Surrogate-model predictions

* film of Ni2Si(100) on YMg(110): ML-r²SCAN+rVV10 separation work 3.63 J/m2
* film of YH2(111) on tetragonal GeO2(110): ML-r²SCAN+rVV10 (remark: this method failed a lab check: work of separation) separation work 2.15 J/m2
* film of Zr2Se(110) on MgCu2(110): ML-r²SCAN+rVV10 separation work 2.84 J/m2
* film of ZrSi(001) on Cu2CdSiS4(010): ML-r²SCAN+rVV10 (remark: this method failed a lab check: work of separation) separation work 1.31 J/m2
* I4/m Nb4N5(001) on Fm-3m TiC(100): ML-r²SCAN+rVV10 separation work 2.15 J/m2
* Fm-3m Au(110) on P63/mmc Zr2InN(0001): ML-r²SCAN+rVV10 separation work 3.84 J/m2
* film of LaZn5(10-10) on rhombohedral InSe(0001): ML-r²SCAN+rVV10 (remark: this method failed a lab check: work of separation) separation work 1.02 J/m2
* Pnnm PtGe2(110) on Fm-3m Pb(111): ML-r²SCAN+rVV10 separation work 1.13 J/m2
* film of BaAg2(121) on δ-NbN(100): ML-r²SCAN+rVV10 separation work 1.16 J/m2
* I4/mcm V5Si3(100) on P63/mmc Co(10-11): ML-r²SCAN+rVV10 separation work 4.58 J/m2
* film of Zr5Al3C(0001) on rhombohedral MoS2(0001): ML-r²SCAN+rVV10 (remark: this method failed a lab check: work of separation) separation work 1.37 J/m2
* film of cubic SrZrO3(110) on AgGaSe2(101): ML-r²SCAN+rVV10 separation work 0.88 J/m2
* film of Os(10-11) on CaGeN2(110): ML-r²SCAN+rVV10 (remark: this method failed a lab check: work of separation) separation work 2.64 J/m2
* I4/mmm TiAl3(001) on Fm-3m HoAs(100): ML-r²SCAN+rVV10 separation work 1.66 J/m2
* film of Ta2B(211) on In(001): ML-r²SCAN+rVV10 separation work 2.47 J/m2
* I41/amd Sn(100) on P6/mmm LaGa2(10-12): ML-r²SCAN+rVV10 separation work 1.8 J/m2
* film of Nb3Sn(111) on DyH2(111): ML-r²SCAN+rVV10 separation work 2.21 J/m2
* film of bcc W(100) on NbAu2(10-11): ML-r²SCAN+rVV10 separation work 4.21 J/m2
* film of Pd3Te2(010) on SrMoO4(001): ML-r²SCAN+rVV10 (remark: this method failed a lab check: work of separation) separation work 0.68 J/m2
* Fm-3m Ni(111) on P63/mmc Ti2AlC(0001): ML-r²SCAN+rVV10 separation work 5.33 J/m2
* film of Re(10-11) on K2Te(111): ML-r²SCAN+rVV10 (remark: this method failed a lab check: work of separation) separation work 0.85 J/m2
* film of Sn(100) on AuI(001): ML-r²SCAN+rVV10 (remark: this method failed a lab check: work of separation) separation work 0.29 J/m2
* P21/m Nb2Se3(10-1) on Pm-3m MgAg(100): ML-r²SCAN+rVV10 separation work 1.29 J/m2
* P-3m1 HfS2(0001) on R-3m Ca2PI(10-14): ML-r²SCAN+rVV10 separation work 0.39 J/m2
* film of BaAl2Te4(100) on BaH2(001): ML-r²SCAN+rVV10 separation work 0.25 J/m2
* film of Mg3NF3(100) on Ca4Bi2O(001): ML-r²SCAN+rVV10 separation work 0.61 J/m2
* film of Mo3Si(110) on BaZrO3(110): ML-r²SCAN+rVV10 (remark: this method failed a lab check: work of separation) separation work 1.94 J/m2
* I4/mcm Hf2Si(101) on Pnma IrSi(011): ML-r²SCAN+rVV10 separation work 3.79 J/m2
* film of PdAs2(100) on NiB(110): ML-r²SCAN+rVV10 separation work 2.17 J/m2
* Pnma TiSi(210) on Im-3m W(110): ML-r²SCAN+rVV10 separation work 4.15 J/m2
* film of Sc2C(01-11) on PtGe(001): ML-r²SCAN+rVV10 separation work 2.9 J/m2
* film of TiAl(101) on GdTaO4(001): ML-r²SCAN+rVV10 (remark: this method failed a lab check: work of separation) separation work 1.98 J/m2